Estimates, from a fitted model

Columns: ML-estimated mean atomic volume [Å³]; ML-estimated thermal conductivity [W/(m K)]; ML-estimated melting point T_m [kelvin]; ML-estimated Debye temperature [K]
Bi8La3Rh4 25 7.2 1333 175
Fe2CuAs2H2O10 11.0 3.4 1082 427
Br3FeH4O2Rb 17.8 1.0 576 199
AlDy4S9Sb 22 0.78 1506 280
Ni3S2Sb2 16.8 17 1109 255
AlKSe2 28 1.6 1118 191
NbNi2O6Tm 11.0 3.0 2064 480
Sr4.5Ca1.5InCrB6O18 11.9 2.0 1768 484
B9Fe15Yb2 10.2 12 1802 521
C2F8NPS3 (P-1, no. 2) 16.2 1.3 291 185
AgGdKO5Ta 14.6 1.5 1670 318
H4S4C12Cl2Br2O2 15.6 2.0 506 207
Rb5S5Yb2 32 1.2 1282 186
AuB2H3 10.7 3.5 483 211
Cl11Co11GeH2 18.0 1.1 673 227
CdCs2O8Sn3 17.0 2.1 1543 302
NaO12P3Zn4 12.2 2.1 1260 449
C5FGaH4N2O2 (P2_1/c, no. 14) 10.7 2.1 617 328
Rb3CoI4NO3 33 0.73 702 126
BaLaCuSe3 (Cmcm) 27 1.1 1511 214
AsRhZr 16.3 6.2 2014 374
OTe4Ti2 24 2.4 1149 193
F7SrTlZr 15.7 0.79 1009 248
AgH4O5Sb 10.2 1.7 697 314
DyNi2Si 15.3 14 1643 344
Ba2In4Si5 26 9 1072 273
RbAlGe1.6Ti0.4O6 13.9 1.9 1439 470
Be10La7 21 11 1256 302
KH4C4S3BrN2 16.0 1.6 503 200
In2Pd5Ge5 17.4 26 999 259
BiBr4ISeSr2 34 0.36 937 152
Cs2H4Zn 22 1.1 595 168